Machine-learning estimates, not calculations

| Formula | Method | W$_{sep}$ [J m-2] |
|---|---|---|
| tetragonal AgLaOS(102) covered by trigonal MgI$_2$(01$\bar{1}$1) | surrogate r²SCAN+rVV10 | 0.69 |
| marcasite-type NiSb$_2$(101) covered by tetragonal FePt(101) | surrogate r²SCAN+rVV10 | 2.06 |
| hexagonal WC(10$\bar{1}$1) covered by orthorhombic VB(010) | surrogate r²SCAN+rVV10 | 5.23 |
| orthorhombic PdSi(101) covered by fcc Th(110) | surrogate r²SCAN+rVV10 | 2.87 |